Q: What is the ML-estimated thermal conductivity of Al0.6B0.4As?
A: 37.4 W m⁻¹ K⁻¹.
Q: What is the ML-estimated thermal conductivity of YIn2.7Si0.3?
A: 10.6 W m⁻¹ K⁻¹.
Q: What is the ML-estimated thermal conductivity of Tl3SbSe3?
A: 0.310 W m⁻¹ K⁻¹.
Q: What is the ML-estimated thermal conductivity of CsBe4As3?
A: 2.91 W m⁻¹ K⁻¹.